Estimates, from a fitted model

Does anyone have the ML-estimated cell parameter a of VFeTe (Fm-3m, cubic) handy?
It's 6.114 angstroms.